Estimates for ideal, clean interfaces

formula  functional  work of separation [J/m²]
CuGaTe$_2$(110) [I$\bar{4}$2d] on top of KCl(100) [Fm$\bar{3}$m]  ML-r²SCAN+rVV10  0.2